We used a machine-learned model to estimate what the named method would give for every value below; these are not calculations or measurements. Some random noise has been added.

In this work, the segregation energy (energy change on moving the dopant from inside the semiconductor to its most stable interface site) for the Sb/Ge(001) interface with a single Sn atom replacing Ge (remark: an idealized interface) at the ML-predicted r2SCAN level is about -0.36 eV.
We report the ML-predicted r2SCAN best-site segregation energy for N at a site normally held by Si located at the Si(001)/HfZn2 boundary (remark: an idealized interface) as -2.5 eV.
The ML-predicted r2SCAN result for the energy of segregation (dopant at the optimal interface site minus dopant in the semiconductor) of As on a host lattice site at the interface between RhSi (FeSi type) and Ge(001) (remark: an idealized interface) is -1.33 eV.
Within ML-predicted r2SCAN, the dopant segregation energy (positive if the dopant prefers the semiconductor interior to every interface site) for an extra Zn atom between lattice sites at an interface site in the ZrSi (FeB type)/Ge(001) stack (remark: an idealized interface) comes to -2.68 eV.
Checked the ML-predicted r2SCAN dopant segregation energy (positive if the dopant prefers the semiconductor interior to every interface site) for an interstitial O atom at the TaGe2/Si(001) interface (remark: an idealized interface) and got -0.3 eV.
Method: ML-predicted r2SCAN; property: best-site segregation energy; structure: the Mg-on-Si substitution at the boundary between Si(110) and a film of Hf (hcp) (remark: an idealized interface); value: -2.93 eV.
[ML-predicted r2SCAN] The bulk-to-interface transfer energy (dopant energy at the best interface site minus that in the semiconductor) for Te occupying one Ge site at the buried interface of Mo8P5-covered Ge(001) (remark: an idealized interface) is -2.6 eV.
Question: For an interstitial F atom located at the Si(001)/Ti2In5 boundary (remark: an idealized interface), what is the segregation energy (final minus initial energy as the dopant leaves the semiconductor interior for the best interface site) in ML-predicted r2SCAN? Answer: -2.1 eV.
Applied to an extra Pt atom between lattice sites at the interface of Si(001) with an overlayer of NbN (remark: an idealized interface), ML-predicted r2SCAN gives the segregation energy (minimum dopant energy over interface sites minus its energy within the semiconductor) as -1.3 eV.
The segregation energy (minimum dopant energy over interface sites minus its energy within the semiconductor) obtained with ML-predicted r2SCAN for interstitial Pt at the junction of ScGe (CrB type) and Si(001) (remark: an idealized interface) is -2.26 eV.
The segregation energy per atom (most stable interface position minus a position inside the semiconductor) obtained with ML-predicted r2SCAN for the O_i defect at the interface of amorphous In0.8Nb0.2O1.7 on Si(001) (remark: an idealized interface; a learned potential made the glass) is -1.50 eV.
If ML-predicted r2SCAN is used for an extra vanadium atom between lattice sites placed at the NbNi3-on-Si(001) interface (remark: an idealized interface), the resulting dopant segregation energy (best interface site relative to the semiconductor interior, negative if the interface is preferred) is about -2.1 eV.
What does ML-predicted r2SCAN give for the best-site segregation energy (interface minus semiconductor interior) of the YGe/Si(110) interface with the P_Si substitutional defect (remark: an idealized interface)? -1.1 eV.
We report the ML-predicted r2SCAN bulk-to-interface segregation energy for the Mo_i defect at the interface of Si(001) with an overlayer of Na (remark: an idealized interface) as about -0.8 eV.
With ML-predicted r2SCAN, the interfacial dopant segregation energy for the Li_i defect at the interface between amorphous Y0.6B0.4O1.5 and Si(001) (remark: an idealized interface; a learned potential made the glass) is -1.8 eV.
